ML estimates for materials that may not exist:

tetragonal YSi2(001) deposited on monoclinic AlNbO4(001) | ML-r2SCAN+rVV10 (remark: this method failed a lab check) | work of separation: 0.52 J/m²
Fm-3m Rh(110) on P6/mmm NdGa2(0001) | ML-r2SCAN+rVV10 (remark: this method failed a lab check) | work of separation: 4.50 J/m²
L21 Co2FeAl(110) deposited on tetragonal InGaSb2(112) [zincblende (110)] | ML-r2SCAN+rVV10 (remark: this method failed a lab check) | work of separation: 2.08 J/m²
Fm-3m ScAs(100) on Amm2 BaTiO3(100) | ML-r2SCAN+rVV10 (remark: this method failed a lab check) | work of separation: 1.36 J/m²
Pnma IrGe(011) on C2/m Ga4GeO8(001) | ML-r2SCAN+rVV10 (remark: this method failed a lab check) | work of separation: 1.27 J/m²
orthorhombic Mo2C(111) deposited on tetragonal HfO2(001) | ML-r2SCAN+rVV10 (remark: this method failed a lab check) | work of separation: 2.06 J/m²
cubic TiN(100) deposited on half-Heusler YNiSb(100) | ML-r2SCAN+rVV10 (remark: this method failed a lab check) | work of separation: 1.63 J/m²
trigonal Ge2As2Te5(0001) deposited on rhombohedral RbTmS2(0001) | ML-r2SCAN+rVV10 (remark: this method failed a lab check) | work of separation: 0.28 J/m²
Fm-3m Au(100) on P4/mbm Hf3Si2(110), fit 3 | ML-r2SCAN+rVV10 (remark: this method failed a lab check) | work of separation: 4.20 J/m²
orthorhombic BaCO3(101) deposited on cubic Ba2MgWO6(100) | ML-r2SCAN+rVV10 (remark: this method failed a lab check) | work of separation: 1.17 J/m²
tetragonal YSi2(001) deposited on hexagonal Ti2AlC(0001) | ML-r2SCAN+rVV10 (remark: this method failed a lab check) | work of separation: 4.09 J/m²
cubic TbHg(110) deposited on cubic RbAu(110) | ML-r2SCAN+rVV10 (remark: this method failed a lab check) | work of separation: 1.21 J/m²
P63/mmc Ru(0001) on Fm-3m YSe(100) | ML-r2SCAN+rVV10 (remark: this method failed a lab check) | work of separation: 2.43 J/m²
cubic SrTe(100) deposited on tetragonal CuBSe2(110) | ML-r2SCAN+rVV10 (remark: this method failed a lab check) | work of separation: 0.27 J/m²
tetragonal TiAl(101) deposited on hexagonal CdSe(10-10) | ML-r2SCAN+rVV10 (remark: this method failed a lab check) | work of separation: 1.44 J/m²
orthorhombic BaBr2(100) deposited on orthorhombic Ag3Sn(100) | ML-r2SCAN+rVV10 (remark: this method failed a lab check) | work of separation: 0.51 J/m²